Machine-learning estimates, not calculations

Q: What does surrogate HSE06 give for a nearest-neighbor pair of a Cu_i interstitial and substitutional C on the Zn sublattice in wurtzite ZnO (remark: shallow levels aren't counted)?
A: The +3/+1 ionization level above the VBM is 1.52 eV.

Q: What does ML-estimated HSE06 give for a complex of carbon in place of one oxygen atom and substitutional molybdenum on the tin sublattice in rutile SnO2?
A: The stabilization energy of the pair in C_O(+2) + Mo_Sn(0) → C_O–Mo_Sn(+2) is 1.22 eV.

Q: What does ML-estimated HSE06 give for one Cl atom in place of a host Si atom adjacent to one C atom in an interstitial position in 4H-SiC [P63mc]?
A: The binding energy (positive if they attract) (Fermi level at the conduction band's bottom) is 3.19 eV.

Task: estimate the ML-predicted HSE06 result for a complex of a Cl atom occupying an O site and In at an Al site in α-Al2O3.
Answer: binding energy in the neutral charge state 1.22 eV

Q: What does ML-HSE06 give for Te interstitial in the +2 charge state in AlN [P63mc] (wurtzite)?
A: The rate-limiting migration barrier is 1.73 eV.

Task: estimate the ML-estimated HSE06 result for the V_O-Co_i pair in bixbyite In2O3.
Answer: binding energy (positive if they attract) (v_O(+1) + Co_i(+1) → v_O–Co_i(+2)) -0.04 eV

Q: What does surrogate HSE06 give for Nb replacing a Ga atom next to S on the O site in beta-Ga2O3 [C2/m] (remark: shallow levels aren't counted)?
A: The ε(+2/+1) referenced to the valence band edge is 2.71 eV.

Task: estimate the surrogate HSE06 result for the complex formed by the Li interstitial and the vanadium interstitial in α-quartz SiO2 [P3221, no. 154] (remark: shallow levels aren't counted).
Answer: trap level E_t − E_v (+/0) 5.15 eV